Estimated by a model fitted to DFT

Calculations on Ti migration by the interstitial mechanism in SiC (F-43m) (3C, charge +1) with ML-predicted DFT-HSE06 yield a migration barrier of 2.55 eV.